Estimates, from a fitted model

For each compound: ML-estimated highest phonon frequency [meV]; ML-estimated atomic volume [Å³ per atom]; ML-estimated rigidity modulus [gigapascals]
Fe1.6Bi0.4O3: 91, 12.05, 55
Li3TaS4: 60, 21.0, 11.7
Ca₃.₀₁Ce₀.₉₉Bi₃: 25, 32.3, 24.2
Sb₁.₇₈Sm₀.₂₂MnNiS₆ (P2₁/c): 45, 20.8, 22.7
K2CuBr4: 31, 31.6, 6.2
I1 K1 O6 Sr2: 89, 15.21, 39.2
Sb1 Se1: 25, 27.4, 18.5
Dy2 O16 Re2 W3: 120, 12.97, 55